These calculated values have been blurred a little, so none is exact

F_O–Si_Hf in monoclinic hafnium oxide in P21/c, monoclinic was studied in approximate hybrid DFT (HSE06), where its binding energy (neutral defects, > 0 is attractive) equals 1.18 eV.